Within an ML model of a dielectric-dependent hybrid with spin–orbit coupling, AgTaO3/K0.5Na0.5SbO3 on Sr0.5Ca0.5HfO3(001) (remark: this method failed a lab check) is found to have an electron barrier from the first layer into the second of -2.1 eV.